| Crystal | Space group | System | Functional | Vacuum work function [eV] |
|---|---|---|---|---|
| Ca7La4Al6 | C2/m, no. 12 | (131) facet | ML-r²SCAN | 3.01 |
| CaIr2Si | I4_1/amd, no. 141 | (116) facet | ML-r²SCAN | 4.11 |
| Zr4FeSi | P4/mcc, no. 124 | (101) facet | ML-r²SCAN | 3.46 |
| TaFeB | Pmma, no. 51 | (001) facet | ML-r²SCAN | 4.62 |